Neural-network predictions for known or invented materials (not calculations):

ML-r²SCAN gives tetragonal La2Ni2Sn [P4/mbm] a 550 nm reflectance of 55 %. ML-r²SCAN shifted to the HSE06 gap gives orthorhombic Al7BiSe4O8 [Amm2] a refractive index for 589 nm light polarised parallel to the c-axis of 2.1. ML-r²SCAN predicts that orthorhombic Ba2LaYO5 [Cmc21] has a maximum effective transverse piezoelectric coefficient e_31,f of 1.0 C m⁻². ML-r²SCAN gives tetragonal HfYZnAl [I-4m2] a 33 component of the elastic stiffness tensor in Voigt notation of 121 GPa. ML-r²SCAN predicts that rhombohedral Ta3V3Pt2 [R32] has a −ε′/ε″ (633 nm) of 0.1. ML-r²SCAN gives tetragonal Mo3CrC3 [P-4m2] a transverse contraction ratio of 0.25. ML-r²SCAN shifted to the HSE06 gap gives monoclinic AgAlGe2O6 [C2/c] an ideal solar cell efficiency for a 0.5 μm thick absorber with direct absorption only of 0 %. ML-r²SCAN+U gives PdTi3O8 [P63mc] a conduction-band effective mass along c of 4 m0. ML-r²SCAN+rVV10 gives monoclinic KGdSiSe4 [P21] a vibrational Helmholtz energy A_vib at 1000 K of -440 meV/atom. ML-r²SCAN gives tetragonal HfNbPt [P4/nmm] a visible light transmission (VLT) through a 10 nm film of 21 %. ML-r²SCAN+rVV10 predicts that monoclinic SnIn4O8 [C2/m] has a calculated density of 6.6 g cm⁻³. ML-r²SCAN predicts that Sr2Ir2Si [C2/c] has a DOS at the Fermi level (SOC included) of 0.28 per eV per atom. ML-r²SCAN predicts that hexagonal La3MoO6I3 [P63/m] (at 300 K) has a polycrystalline lattice thermal conductivity (100 nm grain size) of 1.6 W/(m·K). ML-r²SCAN shifted to the HSE06 gap gives monoclinic LiCr5S8 [Cm] an ideal solar cell efficiency for a 0.5 μm thick absorber with direct absorption only of 16 %. ML-r²SCAN predicts that MnRuH4 [P21/c] has a vibrational Helmholtz energy A_vib at 200 K of 146 meV/atom. ML-r²SCAN+rVV10 gives the (20-1) surface plane of monoclinic silicon monobromide (SiBr) [C2/m] (from the bulk band edges) an E_vac − E_CBM of 4.0 eV. ML-r²SCANh gives a neutral O vacancy in rhombohedral calcium titanate (CaTiO3) [R-3] a change in net magnetic moment per vacancy of 0.00 μ_B. ML-r²SCAN+U gives triclinic MnV2O7 [P-1] (at 300 K) a lattice contribution to the thermal conductivity of 6 W/(m·K). ML-r²SCAN+rVV10 and r²SCAN predicts that monoclinic YCuSSe [P21/c] has an electron polaron binding energy E_p of 26 meV. ML-r²SCAN+rVV10 with HSE06 band edges predicts that the tetragonal Mn3Ga(001)/B1 MgO(100) interface (remark: this method failed a lab check) has a p-type Schottky barrier height of 4.0 eV. ML-r²SCAN gives Ta2Ru5As [Pbam] an ε_1 at 633 nm of 20. ML-r²SCAN gives orthorhombic Y6In8Ga8Cu3Ni3 [Pmc21] a maximum integrated spin magnetization within an atomic sphere of 0.3 μ_B. ML-r²SCAN shifted to the HSE06 gap + spin-orbit coupling gives Fr2CaCl4 [I4/mmm] a real part of the complex refractive index at 589 nm of 1.7. ML-r²SCAN+rVV10 gives monoclinic SnCl4·8H2O [C2/c] a longitudinal speed of sound of 3.7 km/s. ML-r²SCAN+rVV10 gives cubic Fr2KScCl6 [Fm-3m] a valence-band separation E_v1 − E_v2 of 0.00 eV. ML-r²SCAN predicts that orthorhombic LaAg4Mg2 [Cmmm] has an interband ε_2 at 1.25 eV of 24. ML-r²SCAN gives monoclinic WCo2Rh2 [C2/m] an interband ε_2 at 3 eV of 28. ML-r²SCAN gives orthorhombic Mg2Pt5Mn [Pbam] a lowest bare plasma energy over all polarisations of 3.7 eV. ML-r²SCAN+U gives orthorhombic NaTeO3 [Pnma] (at 300 K) a median velocity of the phonons responsible for heat conduction of 2.6 km/s. ML-r²SCAN gives monoclinic Y6CoNi [Pc] a density of states at the Fermi energy of 0.9 per eV per atom. ML-r²SCAN predicts that the (100) surface plane of monoclinic Zn2TaN3 [C2/c] (from the bulk band edges) has an E_vac − E_CBM of 3.0 eV. ML-r²SCAN+U and HSE06 predicts that hexagonal Li8CoO6 [P63cm] has a maximum longitudinal piezoelectric coefficient e_33* of 0.1 C m⁻².